Output of a DFT surrogate for known or invented materials (not first-principles results)

[ML-r2SCAN+rVV10] antimony (Sb) (space group No. 166), isolated Au solute atom: ΔH_sol (elemental solute reference) = 0.64 eV
[ML-r²SCAN] silver (Ag) (space group No. 139), isolated Al solute atom: ΔH_sol (elemental solute reference) = -0.15 eV
[ML-r²SCAN] niobium (Nb), isolated Sn solute atom: ΔH_sol (elemental solute reference) = -0.80 eV
[ML-r²SCAN] copper (Cu) (space group No. 227), isolated Y solute atom: ΔH_sol (elemental solute reference) = 1.04 eV
[ML-r²SCAN] tantalum (Ta) (space group No. 229), isolated Hf solute atom: ΔH_sol (elemental solute reference) = 0.50 eV
[ML-r²SCAN] tin (Sn) (space group No. 141), isolated Ag solute atom: ΔH_sol (elemental solute reference) = 0.42 eV
[ML-r2SCAN+rVV10] Bi (space group C2/m), dilute In solute: ΔH_sol (elemental solute reference) = 0.19 eV
[ML-r2SCAN+rVV10] carbon (C) (space group No. 194), dilute point defect Pt_C: ΔH_sol (elemental solute reference) = 4.11 eV